Approximate values from a learned model (not first-principles results).

melt-quenched amorphous Ge-Si-Zr-O (cation ratio Ge:Si:Zr = 38:37:25) by ML-r2SCAN+rVV10 (remark: a learned potential made the glass) -> energy of formation from the elements -2.63 eV per atom
β-Al0.25In0.25Ga1.5O3/β-Al1.25Ga0.75O3 on β-Al0.75Ga1.25O3(010) by an ML model of a dielectric-dependent hybrid with spin–orbit coupling (remark: this method failed a lab check) -> valence-band offset (β-Al0.25In0.25Ga1.5O3 minus β-Al1.25Ga0.75O3) 0.11 eV